| crystal | space group | functional | ε$_{2}$ at 2 eV excluding the intraband (Drude) term |
|---|---|---|---|
| monoclinic CaNi$_{2}$ | C2/m, no. 12 | ML-r²SCAN | 16.2 |
| Zr18Cd6InHg3Pd7 | Cmcm | ML-r²SCAN | 20.3 |
| orthorhombic MgCu$_{2}$Si$_{4}$ | Cmmm, no. 65 | ML-r²SCAN | 23.2 |
| cubic TiNiCuAu | F-43m, no. 216 | ML-r²SCAN | 21.6 |
| hexagonal CaAgAs | P-62m, no. 189 | ML-r²SCAN | 7.6 |
| orthorhombic Ca$_{6}$RuRe$_{5}$ | Immm, no. 71 | ML-r²SCAN | 15.2 |
| rhombohedral Y$_{3}$Bi$_{3}$HfSe$_{8}$ | R-3m, no. 166 | ML-r2SCAN+rVV10 | 3.41 |
| La3RuAl3Sn2 | P-62m | ML-r²SCAN | 20.6 |